NaCa(CO₃)(OH) (Pc) was studied in ML-r2SCAN, where its max. longitudinal piezo voltage constant g equals 108 mV m/N.
Cd₃Zn₂TeSe₄ (R3m) was studied in ML-r2SCAN and HSE06, where its max. longitudinal piezo voltage constant g equals 35 mV m/N.
Within ML-r2SCAN, Cu₂TiSe₃ (Imm2) is found to have a max. longitudinal piezo voltage constant g of 31 mV m/N.
Mg₄Ag₃As₃O₁₁ (P3₁12) was studied in ML-r2SCAN, where its max. longitudinal piezo voltage constant g equals 19 mV m/N.
Within ML-r2SCAN+rVV10 and r2SCAN, Sc₄VP₃S₁₆ (R3m) is found to have a max. longitudinal piezo voltage constant g of 88 mV m/N.
Within ML-r2SCAN, ZnBC4N4 (P-43m) is found to have a max. longitudinal piezo voltage constant g of 131 mV m/N.
ZnSnAsP (I2₁2₁2₁) was studied in ML-r2SCAN+rVV10 and r2SCAN, where its max. longitudinal piezo voltage constant g equals 4 mV m/N.
Cs₃Zn₂SbO₆ (P3₁12) was studied in ML-r2SCAN, where its max. longitudinal piezo voltage constant g equals 27 mV m/N.
Within ML-r2SCAN, Sc2TeO6 (P321) is found to have a max. longitudinal piezo voltage constant g of 6 mV m/N.
Within ML-r2SCAN, Ga₃AlN₄ (P2) is found to have a max. longitudinal piezo voltage constant g of 28 mV m/N.
Within ML-r2SCAN+rVV10 and r2SCAN, AuZn₂AlS₄ (I4̄2m) is found to have a max. longitudinal piezo voltage constant g of 42 mV m/N.
Within ML-r2SCAN, PbZrO₄ (I4₁md) is found to have a max. longitudinal piezo voltage constant g of 5 mV m/N.